Estimated by a model fitted to DFT

[ML-r²SCAN+rVV10] SrPd₂ (100) covered by ZrW₂ (110): separation work = 3.7 J/m²
[ML-r²SCAN+rVV10] Fm-3m Al(111) on Fm-3m Cs2SnCl6(111) (remark: this method failed a lab check: work of separation): separation work = 0.78 J/m²
[ML-r²SCAN+rVV10] HfGe₂ (010) covered by SrSn₂As₂ (0001): separation work = 1.05 J/m²
[ML-r²SCAN+rVV10] DyH₂ (111) covered by Nb₃Ge (111): separation work = 2.42 J/m²
[ML-r²SCAN+rVV10] cubic ZrO₂ (111) covered by CsICl₂ (011̄2): separation work = 0.3 J/m²
[ML-r²SCAN+rVV10] SrMg₂N₂ (101̄1) covered by Co₂Si (001) (remark: this method failed a lab check: work of separation): separation work = 1.52 J/m²
[ML-r²SCAN+rVV10] Pm-3m VTc(110) on P21/c MoO2(100): separation work = 2.76 J/m²
[ML-r²SCAN+rVV10] YGa₂ (0001) covered by LiZn (100): separation work = 1.88 J/m²
[ML-r²SCAN+rVV10] film of Pb (001) on Ta₂Si (101) (remark: this method has passed no lab check, and failed one on pairs that react): ideal work of separation (W_sep) = 1.76 J/m²
[ML-r²SCAN+rVV10] LaPt₂ (110) covered by TiTc (110): separation work = 3.68 J/m²
[ML-r²SCAN+rVV10] CsAu (110) covered by Hf₂Te (100) (remark: this method failed a lab check: work of separation): separation work = 1 J/m²
[ML-r²SCAN+rVV10] Pnma CaTiO3(010) on P4/nmm BiOBr(001): separation work = 0.46 J/m²